{"formula": "Na3Y(InO3)2", "sg": "P21/c", "xc": "ML-r2SCAN", "CBM effective mass [m0]": 0.36}
{"formula": "CaAg2Bi2PdS6", "sg": "Pna21", "xc": "ML-r2SCAN", "CBM effective mass [m0]": 0.84}
{"formula": "Cs₂(SeH)Cl", "sg": "P4/nmm", "xc": "ML-r2SCAN+rVV10", "CBM effective mass [m0]": 0.47}
{"formula": "Rb₄AgAuBi₂", "sg": "C2/m", "xc": "ML-r2SCAN+rVV10", "CBM effective mass [m0]": 0.33}